Rough figures, taken from calculations and perturbed at random

crystal & symmetry & case & theory & remark & result \\
\hline
hexagonal La$_{2}$O$_{3}$ & - & ($\mathrm{Sr_{La}}$–$\mathrm{Vac_{La}}$) defect complex & approximate HSE06 & - & pairing energy (Fermi level in the middle of the gap, energy cost of separating the pair) -0.52 eV \\
beta-Si$_{3}$N$_{4}$ & - & ($\mathrm{O_{N}}$–$\mathrm{Vac_{N}}$) defect complex & approximate HSE06 & O_N–v_N(-2) has rearranged away from the named sites; the host may rearrange around O_N(-1) & pairing energy ($\mathrm{O_{N}}$ (q = -1) + $\mathrm{Vac_{N}}$ (q = -1) -> ($\mathrm{O_{N}}$-$\mathrm{Vac_{N}}$) (q = -2), energy cost of separating the pair) 1.04 eV \\
monoclinic Ga$_{2}$O$_{3}$ & - & ($\mathrm{In_{Ga}}$–$\mathrm{Zn_{Ga}}$) defect complex & approximate HSE06 & - & pairing energy ($\mathrm{In_{Ga}}$ (q = 0) + $\mathrm{Zn_{Ga}}$ (q = -1) -> ($\mathrm{In_{Ga}}$-$\mathrm{Zn_{Ga}}$) (q = -1), energy cost of separating the pair) -0.55 eV \\
monoclinic HfO$_{2}$ & P2$_{1}$/c & ($\mathrm{Sc_{Hf}}$–$\mathrm{F_{i}}$) defect complex & approximate HSE06 & Sc_Hf–F_i can rearrange into a lower defect; F_i can rearrange into a lower defect & pairing energy ($\mathrm{Sc_{Hf}}$ (q = -1) + $\mathrm{F_{i}}$ (q = -1) -> ($\mathrm{Sc_{Hf}}$-$\mathrm{F_{i}}$) (q = -2), energy cost of separating the pair) -0.21 eV \\
InGaAs2 & P-4m2 & Sb migration by the vacancy mechanism, ordered zinc-blende, on As's site, paired with a vacancy of As, charge +1 & approximate r²SCAN & - & 3D migration energy barrier E$_{m}$ 2.93 eV \\
diamond-cubic Ge & Fd-3m & As on Ge's site next to Ga on Ge's site & approximate HSE06 & - & pairing energy ($\mathrm{As_{Ge}}$ (q = +1) + $\mathrm{Ga_{Ge}}$ (q = -1) -> ($\mathrm{As_{Ge}}$-$\mathrm{Ga_{Ge}}$) (q = 0), energy cost of separating the pair) 0.45 eV \\
α-Al$_{2}$O$_{3}$ & R$\bar{3}$c & ($\mathrm{C_{Al}}$–$\mathrm{Cl_{O}}$) defect complex & approximate HSE06 & a lower state of C_Al–Cl_O(+3) may be missing; C_Al–Cl_O can rearrange into a lower defect & (+3/+2) triple donor level below the conduction band 7.43 eV \\
low quartz (SiO$_{2}$) & - & $\mathrm{C_{O}}$ defect & approximate HSE06 & - & (-1/-2) double acceptor level above the valence band 5.6 eV \\